Surrogate-model predictions

P6/mmm HfB2(10-11) on P6422 TaSi2(0001) by ML-r2SCAN+rVV10 => work of separation 3.81 J m⁻²
hexagonal TiSe(10-10) on top of W(110) [Im-3m] by ML-r2SCAN+rVV10 => work of separation 2.94 J m⁻²
I41md NbP(101) on P63/mcm Y5Si3(10-10) by ML-r2SCAN+rVV10 => work of separation 2.99 J m⁻²
Fd-3m LuRh2(100) on Fd-3m HfMo2(110) by ML-r2SCAN+rVV10 => work of separation 4.78 J m⁻²
cubic TaN(100) on top of cubic CoO(100) by ML-r2SCAN+rVV10 (remark: this method failed a lab check: work of separation) => work of separation 2.27 J m⁻²
hexagonal NbAu$_{2}$(10-11) on top of cubic PdGa(110) by ML-r2SCAN+rVV10 => work of separation 2.9 J m⁻²
orthorhombic Pd$_{3}$Te$_{2}$(110) on top of hexagonal Ti(0001) by ML-r2SCAN+rVV10 => work of separation 4.01 J m⁻²
cubic SrMnO$_{3}$(100) on top of tetragonal Zr$_{3}$GeO$_{8}$(001) by ML-r2SCAN+rVV10 => work of separation 1.76 J m⁻²
Ca(111)/YTaO$_{4}$(010) by ML-r2SCAN+rVV10 (remark: this method failed a lab check: a work of adhesion's change between two substrates) => work of separation 1.16 J m⁻²
cubic HoN(100) on top of tetragonal PtS(101) by ML-r2SCAN+rVV10 => work of separation 1.81 J m⁻²
cubic Ac(111) on top of hexagonal BeO(10-10) by ML-r2SCAN+rVV10 (remark: this method failed a lab check: work of separation) => work of separation 0.87 J m⁻²
cubic Co$_{2}$MnSi(110) on top of orthorhombic Sr$_{2}$Nb$_{2}$O$_{7}$(010) by ML-r2SCAN+rVV10 (remark: this method failed a lab check: work of separation) => work of separation 0.98 J m⁻²
rhombohedral Bi$_{4}$Se$_{3}$(0001) on top of tetragonal Ir$_{3}$Si(001) by ML-r2SCAN+rVV10 => work of separation 2.19 J m⁻²
trigonal Ti$_{3}$O(0001) on top of W(111) [Im-3m] by ML-r2SCAN+rVV10 => work of separation 5.16 J m⁻²
Li(110) on NbC(001) (rock salt structure) by ML-r2SCAN+rVV10 (remark: this method has passed no lab check, and failed one on pairs that react) => work of separation 1.74 J m⁻²
orthorhombic Cu$_{2}$GeTe$_{3}$(010) on top of rhombohedral NaN$_{3}$(11-20) by ML-r2SCAN+rVV10 (remark: this method failed a lab check: work of separation) => work of separation 0.34 J m⁻²
Cr(110)/MoO$_{3}$(100) by ML-r2SCAN+rVV10 (remark: this method failed a lab check: a work of adhesion's change between two substrates) => work of separation 2.35 J m⁻²
hexagonal WB$_{2}$(0001) on top of cubic CdF$_{2}$(111) by ML-r2SCAN+rVV10 (remark: this method failed a lab check: work of separation) => work of separation 1.49 J m⁻²
Pnma GeS(100) on P-3m1 CaCd2Sb2(10-11) by ML-r2SCAN+rVV10 => work of separation 0.46 J m⁻²
orthorhombic BaSiN$_{2}$(010) on top of cubic Cu$_{3}$NbSe$_{4}$(110) by ML-r2SCAN+rVV10 => work of separation 0.99 J m⁻²
hexagonal Cd(0001) on top of cubic PrN(100) by ML-r2SCAN+rVV10 (remark: this method failed a lab check: work of separation) => work of separation 0.87 J m⁻²
monoclinic Pt$_{3}$Si(110) on top of hexagonal Pd$_{2}$Si(11-21) by ML-r2SCAN+rVV10 => work of separation 3.25 J m⁻²
Na(110)/NiGe(210) by ML-r2SCAN+rVV10 (remark: this method has passed no lab check, and failed one on pairs that react) => work of separation 1.45 J m⁻²
Ce(001)/Y-terminated YB$_{2}$(11−21) by ML-r2SCAN+rVV10 (remark: this method has passed no lab check, and failed one on pairs that react) => work of separation 1.91 J m⁻²
rhombohedral RbErO$_{2}$(10-14) on top of rhombohedral NaHoS$_{2}$(0001) by ML-r2SCAN+rVV10 => work of separation 0.72 J m⁻²
W(110) [Im-3m] on top of orthorhombic LaRh(111) by ML-r2SCAN+rVV10 => work of separation 3.43 J m⁻²
Pm-3m HoTl(100) on I4/mmm Gd2BiO2(001) by ML-r2SCAN+rVV10 => work of separation 2.96 J m⁻²
Pm-3m CuAu3(110) on C2/c Cu6Sn5(100) by ML-r2SCAN+rVV10 => work of separation 2.47 J m⁻²
orthorhombic Pd$_{2}$B(010) on top of trigonal Sm$_{2}$O$_{2}$S(01-11) by ML-r2SCAN+rVV10 (remark: this method failed a lab check: work of separation) => work of separation 0.98 J m⁻²
cubic InAs(110) on top of cubic CsH(110) by ML-r2SCAN+rVV10 => work of separation 1.05 J m⁻²
tetragonal Pt$_{2}$Si(112) on top of hexagonal MoP(10-11) by ML-r2SCAN+rVV10 => work of separation 3.19 J m⁻²
Li(110)/B-terminated MgB$_{2}$(0001) by ML-r2SCAN+rVV10 (remark: this method has passed no lab check, and failed one on pairs that react) => work of separation 4.25 J m⁻²